Calculated results with some random noise added

approximate HSE06 predicts that the $\mathrm{Sr_{Hf}}$–$\mathrm{Zr_{Hf}}$ pair in ferroelectric orthorhombic hafnia has a binding energy E$_b$ for $\mathrm{Sr_{Hf}}$ (q = 0) + $\mathrm{Zr_{Hf}}$ (q = 0) -> ($\mathrm{Sr_{Hf}}$-$\mathrm{Zr_{Hf}}$) (q = 0) (positive = bound) of 0 eV.
approximate HSE06 gives the $\mathrm{Sc_{Al}}$–$\mathrm{Si_{Al}}$ pair in wurtzite aluminum nitride a binding energy E$_b$ for Fermi energy at the conduction band edge (positive = bound) of 0.51 eV.
approximate HSE06 gives the $\mathrm{Mg_{Ga}}$–$\mathrm{N_{O}}$ pair in beta-gallium(III) oxide (C2/m, monoclinic) a binding energy E$_b$ for $\mathrm{Mg_{Ga}}$ (q = -1) + $\mathrm{N_{O}}$ (q = 0) -> ($\mathrm{Mg_{Ga}}$-$\mathrm{N_{O}}$) (q = -1) (positive = bound) of -0.5 eV.
approximate HSE06 predicts that the $\mathrm{In_{Zn}}$–$\mathrm{V_{O}}$ pair in B4 zinc(II) oxide has a binding energy E$_b$ for Fermi energy at mid-gap (positive = bound) of -0.42 eV.
approximate HSE06 predicts that the $\mathrm{Zn_{Al}}$–$\mathrm{Zr_{Al}}$ pair in corundum (aluminum oxide) has a binding energy E$_b$ for $\mathrm{Zn_{Al}}$ (q = 0) + $\mathrm{Zr_{Al}}$ (q = +1) -> ($\mathrm{Zn_{Al}}$-$\mathrm{Zr_{Al}}$) (q = +1) (positive = bound) of 0.48 eV.
approximate HSE06 predicts that the $\mathrm{Mg_{Ga}}$–$\mathrm{Sn_{Ga}}$ pair in zinc-blende gallium(III) arsenide (F$\bar{4}$3m, cubic) has a binding energy E$_b$ for $\mathrm{Mg_{Ga}}$ (q = -1) + $\mathrm{Sn_{Ga}}$ (q = +1) -> ($\mathrm{Mg_{Ga}}$-$\mathrm{Sn_{Ga}}$) (q = 0) (positive = bound) of -0.27 eV.
approximate HSE06 gives the $\mathrm{Hf_{In}}$–$\mathrm{Sn_{In}}$ pair in IGZO (P2/m, monoclinic) (ordered alloy structure) a binding energy E$_b$ for $\mathrm{Hf_{In}}$ (q = +1) + $\mathrm{Sn_{In}}$ (q = +1) -> ($\mathrm{Hf_{In}}$-$\mathrm{Sn_{In}}$) (q = +2) (positive = bound) of -0.12 eV.
approximate HSE06 gives Al on Si's site next to Te on Si's site in diamond cubic Si (Fd-3m) a binding energy E$_b$ for neutral defects (positive = bound) of 1.87 eV.